Surrogate-model predictions (not first-principles results).

Within ML-DFT-HSE06, Ba<sub>31</sub>TmO<sub>31</sub>N (space group C2/m) is found to have an electronic permittivity of 3.77.
Within ML-DFT-HSE06, Ba<sub>3</sub>ZrV<sub>2</sub>O<sub>9</sub> (space group C2) is found to have an electronic permittivity of 5.07.
BaY<sub>2</sub>S<sub>4</sub> (space group P-4m2) was studied in ML-DFT-r2SCAN, where its electronic permittivity equals 5.70.
Within ML-DFT-HSE06, KVO<sub>2</sub> (space group P6<sub>3</sub>/mmc) is found to have an electronic permittivity of 5.04.
Within ML-DFT-r2SCAN, ZnMnGeO<sub>4</sub> (space group Pnma) is found to have an electronic permittivity of 3.84.
Within ML-DFT-r2SCAN, Ga<sub>3</sub>NbO<sub>7</sub> (space group C2) is found to have an electronic permittivity by r2SCAN of 4.18.
Mg<sub>6</sub>CoN<sub>5</sub> (space group P6<sub>3</sub>/mcm) was studied in ML-r2SCAN and HSE06, where its electronic permittivity equals 5.26.
Within ML-DFT-r2SCAN, GdBiCu<sub>2</sub>O<sub>2</sub>Te<sub>2</sub> (space group P4mm) is found to have an electronic permittivity of 12.5.
Sr<sub>3</sub>Ca<sub>5</sub>Mn<sub>7</sub>TiO<sub>24</sub> (space group Cm) was studied in ML-DFT-HSE06, where its electronic permittivity equals 6.71.
Mg<sub>5</sub>P<sub>3</sub>H (space group P6<sub>3</sub>/mcm) was studied in ML-DFT-r2SCAN, where its electronic permittivity equals 8.6.
Within ML-DFT-HSE06, Sr2InSbO6 (space group C2/m) is found to have an electronic permittivity of 3.71.
Within ML-DFT-HSE06, Ni<sub>2</sub>RuO<sub>2</sub>(BO<sub>3</sub>) (space group Pbam) is found to have an electronic permittivity of 5.16.
CsAlSeS (space group P2<sub>1</sub>/c) was studied in ML-DFT-r2SCAN, where its electronic permittivity by r2SCAN equals 3.61.
SnSiO<sub>3</sub> (space group P2/c) was studied in ML-DFT-r2SCAN, where its electronic permittivity by r2SCAN equals 3.76.
AsSe2 (space group P1) was studied in ML-r2SCAN and r2SCAN+rVV10, where its electronic permittivity equals 9.1.
Within ML-DFT-r2SCAN, KPa(PO<sub>4</sub>)<sub>2</sub> (space group P-3) is found to have an electronic permittivity of 2.81.